To the reader: each result here is what a machine-learned model estimates the named functional would give, not a calculation or measurement. Some random noise has been added.

Checked the ML-estimated HSE06 trapping energy (energy released when the neutral cluster binds one more neutral interstitial) for a single vanadium interstitial trapped by a vacancy whose nearest neighbours include two S in Si and got about 2.16 eV.
For Re on Zr's site next to interstitial Zr in ZrSiO4 (I41/amd), the ML-estimated HSE06 binding energy (positive if they attract) (between neutral defects) is about 6.3 eV.
If you need the segregation energy (dopant energy at the best interface site minus that inside the semiconductor) for an extra sulfur atom between lattice sites at the YGa2/SiGe(110) interface (remark: an idealized interface), ML-estimated r²SCAN gives about -3.7 eV.
If ML-estimated r²SCAN is used for the Mo(110)/ZrO2(001) (tetragonal zirconia type) interface after the addition of 5.5e14 chlorine atoms per square centimetre (remark: not checked against measurements), the resulting work of separation after relaxation is 0.3 J m⁻².
Within ML-estimated r2SCAN+rVV10, the relaxed separation work (lower of the values for leaving the impurity on the film or on the substrate) for the Rh(001)/monazite-type LaPO4(010) interface after the addition of sulfur at 7.0 atoms per nm² (remark: this method failed a lab check: a work of adhesion's change between two substrates) comes to 0.21 J m⁻².
Method: ML-estimated HSE06; property: interstitial-to-cluster binding energy; structure: an interstitial cobalt atom bound to a single Sn4V defect in Si-I (remark: all defects neutral); value: about 1.5 eV.
